Neural-network predictions for known or invented materials (not simulated directly):

Q: What does ML-r2SCAN+rVV10 give for CsLiLa2S4 (Cmcm)?
A: The D_calc is 4.06 g cm⁻³.

Q: What does ML-r²SCAN give for O6 Pr2 Sc1 Y1 (P21/c, monoclinic) (T = 300 K)?
A: The median group speed of heat-conducting phonon modes is 3.12 km s⁻¹.

Task: estimate the ML-r²SCAN result for BaAl2TeO6 (C2/c).
Answer: inverse volume compressibility 66 GPa

Task: estimate the ML-r2SCAN+rVV10 with HSE06 band edges result for P-4m2 AlInAs2(100) [zincblende (110)] on P21/c TaON(100).
Answer: conduction-band edge of AlInAs2 above that of TaON 0.50 eV